Estimates, from a fitted model

# ML-estimated elastic constant C11 [GPa]; ML-estimated Debye temperature [K]; ML-estimated volume per atom [Å³ per atom]; ML-estimated thermal conductivity [W/mK]
Ni₂NbB₂C 402, 522, 9.42, 20.6
Re₃Pd 532, 412, 14.60, 49.3
Mg₂.₄₃Fe₀.₄₇Ca₀.₁₂Al₁.₃₈₆Ga₀.₅₉₄Si₃O₁₂ 281, 750, 9.88, 3.96
RbMg₀.₇₅Cu₀.₂₅F₃ (Pm-3m, no. 221) 113, 411, 13.91, 2.85
NaBaF₃ 101, 352, 15.58, 2.69
Ge₀.₇Mg₀.₃ 89, 297, 21.6, 8.3
C₀.₉₉La₀.₀₁O (P6₃/mmc, no. 194) 4.22, 127, 19.77, 3.83
GaP0.01As0.99O4 57, 331, 13.57, 5.2
FeAg 156, 276, 14.88, 52
NaCl₀.₉₈Te₀.₀₂ 47.1, 306, 22.9, 4.71
F2 6.3, 157, 15.15, 2.33
PbCa₂S₄ 67, 251, 24.4, 1.34
CaFe₀.₀₈Os₁.₉₂ 255, 261, 17.97, 11.0
VCeNb 103, 171, 21.3, 10.0
RuBiO₃ 279, 358, 12.23, 3.62
B₂HNNi₂ 287, 566, 8.03, 28.8